# Learned estimates of DFT results for known or invented materials

ML-HSE06 hybrid DFT run on Mg5Zn2As2Se4 [P-3m1] finished: predicted E_gap = 1.45 eV
ML-HSE06 hybrid DFT run on CH5MnO4P [C2] finished: predicted E_gap = 5.24 eV